formula; symmetry; system; method; VBM depth below vacuum [eV]
(110) Cs4 Ga12 O37 Y12 surface; P-42m, No. 111; -; ML-r2SCAN; 4.05
(20-3) Ca1 I1 La1 O2 surface; P21/m, No. 11; -; ML-r2SCAN+rVV10; 5.36
ScRbI4; C2/m; (001) surface; ML-r2SCAN+D4; 6.10
(11-20) benitoite-type KCdP3O9 surface; -; -; ML-r2SCAN; 6.98
(01-1) Ba1 Ni1 O8 P2 Sr1 surface; P-1, No. 2; -; ML-r2SCAN+U; 6.25
InBi3O6; Ia-3; (100) surface; ML-r2SCAN; 4.89
(001) Ni1 O3 Te1 surface; P21/m, No. 11; -; ML-r2SCAN+rVV10; 5.34
(10-11) Ca1 F2 surface; P3121, No. 152; -; ML-r2SCAN+U; 8.58
Tl2Ag2HgCd3Sn4Se12; C2; (10-1) surface; ML-r2SCAN; 5.32
MgMnHfSe4; Imma; (013) surface; ML-r2SCAN; 5.39
(313) Cr1 Cu2 Se4 surface; P-42m, No. 111; -; ML-r2SCAN+rVV10; 5.20
(10-10) Be1 C1 F1 Y1 surface; P63mc, No. 186; -; ML-r2SCAN; 3.77
Lu2BO3Cl3; P21/m; (001) surface; ML-r2SCAN; 8.15
Mg3BeO4; I-42m; (102) surface; ML-r2SCAN+rVV10; 5.70
(0001) Al2 As2 O7 Pb1 surface; R-3c, No. 167; -; ML-r2SCAN; 5.64
(010) Al1 Ca1 Sb1 Te1 surface; Pmn21, No. 31; -; ML-r2SCAN+rVV10; 3.98